ML estimates

| Formula | Space group | System | Functional | Result |
|---|---|---|---|---|
| PrGdGa<sub>4</sub> | Imm2 | (011) facet | ML-RPBE | E<sub>ads</sub>(Cl) from RPBE -1.88 eV |
| Tm5Zr2Sc5Cu6Rh6 | P-6m2 | (11-24) surface | an ML model of the study of adsorption in HSE06 (starting from r²SCAN's structures) | hybrid-DFT (HSE06) adsorption energy for *N -2.20 eV |
| GdAs<sub>2</sub> | I4/mmm | (110) facet | an ML model of the study of adsorption in HSE06 (starting from r²SCAN's structures) | adsorption energy E<sub>ads</sub> of CO calculated with the HSE06 hybrid functional -0.61 eV |
| NbIr2B2 | Fddd | (111) surface | an ML model of the study of adsorption in HSE06+D4 (starting from r²SCAN's structures) | adsorption energy ΔE_S calculated with HSE06+D4 -2.42 eV |
| Mn<sub>2</sub>Rh<sub>2</sub>Ni<sub>2</sub>SnGe | Pmmm | (112) facet | ML-DFT-r2SCAN | DFT-r2SCAN CO adsorption energy -1.79 eV |
| Ti<sub>2</sub>Ta<sub>3</sub>Rh | C2/m | (021) facet | ML-RPBE | E<sub>ads</sub>(N) from RPBE -2.71 eV |
| Hf<sub>2</sub>Nb | P-3m1 | (10-10) facet | ML-DFT-r2SCAN | DFT-r2SCAN CO adsorption energy -3.50 eV |
| Ca<sub>3</sub>YAg<sub>3</sub>Te<sub>2</sub>Rh<sub>2</sub> | R-3m | (0001) facet | ML-RPBE | CO adsorption energy (RPBE) -0.75 eV |
| Ni<sub>2</sub>Zn<sub>3</sub> | P4/mmm | (001) facet | ML-RPBE | HCOO adsorption energy (RPBE) -1.33 eV |
| Cu<sub>2</sub>Ge | Pnma | (100) facet | ML-DFT-r2SCAN | nitrogen adsorption energy calculated with the r²SCAN functional 1.20 eV |
| La2OSnY | P4/mmm, No. 123 | (100) surface plane | ML-RPBE | E<sub>ads</sub>(O) from RPBE -3.01 eV |
| La2FeNiSi2 | P4/nmm | (103) surface | an ML model of the study of adsorption in HSE06 (starting from r²SCAN's structures) | hybrid-DFT (HSE06) adsorption energy for *O -2.25 eV |
| NaCr3Te3 | P63/m | (0001) surface | an ML model of the study of adsorption in HSE06+D4 (starting from r²SCAN's structures) | adsorption energy ΔE_H calculated with HSE06+D4 0.56 eV |
| GeAs<sub>4</sub>Te<sub>7</sub> | P-3m1 | (10-10) facet | ML-RPBE | CO adsorption energy (RPBE) -0.02 eV |
| RhSn | P-6m2 | (0001) facet | ML-RPBE | E<sub>ads</sub>(H) from RPBE -0.56 eV |
| Mn3FeCo8Ge4 | Pm-3m | (221) surface | an ML model of the study of adsorption in HSE06+D4 (starting from r²SCAN's structures) | adsorption energy ΔE_Cl calculated with HSE06+D4 -2.07 eV |
| Sn<sub>11</sub>As<sub>8</sub>S<sub>8</sub> | P-4 | (001) facet | an ML model of the study of adsorption in HSE06+D4 (starting from r²SCAN's structures) | adsorption energy ΔE_O calculated with HSE06+D4 1.24 eV |
| Nb6Mo2Ga | P-3m1 | (11-20) surface | ML-RPBE | CO adsorption energy (RPBE) -2.17 eV |
| CoZr4Se8 | R-3m | (10-11) surface | an ML model of the study of adsorption in HSE06+D4 (starting from r²SCAN's structures) | adsorption energy ΔE_H calculated with HSE06+D4 0.05 eV |
| Sc<sub>2</sub>InC | R-3m | (11-23) facet | ML-RPBE | E<sub>ads</sub>(H) from RPBE -0.82 eV |
| Co<sub>8</sub>Cu<sub>3</sub>Ga<sub>4</sub>Sn<sub>2</sub>Ge<sub>2</sub> | R-3m | (0001) facet | ML-RPBE | E<sub>ads</sub>(H) from RPBE 0.04 eV |
| HfCaN<sub>2</sub> | R-3m | (0001) facet | ML-RPBE | E<sub>ads</sub>(O) from RPBE 0.13 eV |
| Nb<sub>3</sub>S<sub>5</sub> | P1 | (001) facet | an ML model of the study of adsorption in HSE06+D4 (starting from r²SCAN's structures) | adsorption energy ΔE_O calculated with HSE06+D4 -0.53 eV |
| Lu<sub>3</sub>ZrN<sub>4</sub> | Cmmm | (001) facet | an ML model of the study of adsorption in HSE06 (starting from r²SCAN's structures) | adsorption energy E<sub>ads</sub> of NH<sub>3</sub> calculated with the HSE06 hybrid functional -0.75 eV |
| Y<sub>2</sub>Lu<sub>2</sub>Ni<sub>3</sub>As<sub>5</sub> | Pnma | (111) facet | ML-DFT-r2SCAN | oxygen adsorption energy calculated with the r²SCAN functional -1.26 eV |
| Sr<sub>3</sub>AlSb<sub>3</sub> | Pnma | (100) facet | ML-DFT-r2SCAN | DFT-r2SCAN COOH adsorption energy -0.82 eV |
| Cs<sub>7</sub>SbTe<sub>2</sub> | P2/m | (11-2) facet | ML-RPBE | E<sub>ads</sub>(O) from RPBE -0.09 eV |
| LaIr3Ge2 | P6/mmm | (11-22) surface | an ML model of the study of adsorption in HSE06+D4 (starting from r²SCAN's structures) | ΔE<sub>ads</sub>(H<sub>2</sub>O) at the HSE06-D4 level -0.88 eV |
| In<sub>4</sub>C | P-3m1 | (0001) facet | an ML model of the study of adsorption in HSE06 (starting from r²SCAN's structures) | hybrid-DFT (HSE06) adsorption energy for *O 0.96 eV |
| FeCoGa<sub>5</sub> | P4/mmm | (112) facet | ML-DFT-r2SCAN | oxygen adsorption energy calculated with the r²SCAN functional -0.15 eV |
| Ir<sub>6</sub>Pd<sub>4</sub>Au<sub>5</sub> | P4/mmm | (112) facet | ML-RPBE | E<sub>ads</sub>(O) from RPBE 0.85 eV |
| Ba<sub>2</sub>Pd<sub>4</sub>Sc<sub>3</sub> | Cmce | (021) facet | ML-DFT-r2SCAN | hydrogen adsorption energy calculated with the r²SCAN functional -0.76 eV |